Machine-learning estimates, not calculations

orthorhombic AlO$_2$H (100) covered by chalcopyrite MgGeAs$_2$ (110) by surrogate r2SCAN+rVV10 -> ideal work of separation 0.54 J/m2
hexagonal Zr (10$\bar{1}$1) covered by tetragonal Ti$_3$Ge (101) by surrogate r2SCAN+rVV10 -> ideal work of separation 3.57 J/m2
cubic MgAu (111) covered by cubic LuPd (110) by surrogate r2SCAN+rVV10 -> ideal work of separation 2.33 J/m2
P-3m1 SiTe2(01-11) on I4/mcm Ni2B(110) by surrogate r2SCAN+rVV10 -> ideal work of separation 2.9 J/m2
Y(0001) on ZrSiO4(101) (zircon structure) by surrogate r2SCAN+rVV10 (remark: this method failed a lab check: a work of adhesion's change between two substrates) -> ideal work of separation 2.2 J/m2
fcc Au (111) covered by cubic MgPd (111) by surrogate r2SCAN+rVV10 -> ideal work of separation 2.58 J/m2
hexagonal AlN (11$\bar{2}$0) covered by β′-NbRu (111) by surrogate r2SCAN+rVV10 (remark: this method failed a lab check: work of separation) -> ideal work of separation 3.21 J/m2
P-3m1 SrMg2N2(10-11) on P42/mnm TiO2(101) by surrogate r2SCAN+rVV10 -> ideal work of separation 1.68 J/m2
hexagonal TaS$_2$ (0001) covered by α-Pt$_2$Si (100) by surrogate r2SCAN+rVV10 -> ideal work of separation 1.13 J/m2
hexagonal Hf$_5$Si$_3$ (0001) covered by hexagonal Re (10$\bar{1}$0) by surrogate r2SCAN+rVV10 -> ideal work of separation 4.27 J/m2
P63/mmc Hf(0001) on Pm-3m TmIn3(110) by surrogate r2SCAN+rVV10 -> ideal work of separation 2.71 J/m2
trigonal Sb$_2$Te (0001) covered by WC-type MoP (10$\bar{1}$0) by surrogate r2SCAN+rVV10 -> ideal work of separation 0.73 J/m2
cubic CeO$_2$ (110) covered by cubic YMg (100) by surrogate r2SCAN+rVV10 (remark: this method failed a lab check: work of separation) -> ideal work of separation 3.35 J/m2
Pt (001) bonded to LiTaO$_3$ (11$\bar{2}$0) (lithium niobate structure) by surrogate r2SCAN+rVV10 (remark: this method failed a lab check: a work of adhesion's change between two substrates) -> ideal work of separation 1.22 J/m2
rutile IrO$_2$ (110) covered by hexagonal NbN (10$\bar{1}$0) by surrogate r2SCAN+rVV10 -> ideal work of separation 1.53 J/m2
hexagonal SrAs (10$\bar{1}$0) covered by hcp Os (0001) by surrogate r2SCAN+rVV10 (remark: this method failed a lab check: work of separation) -> ideal work of separation 2.41 J/m2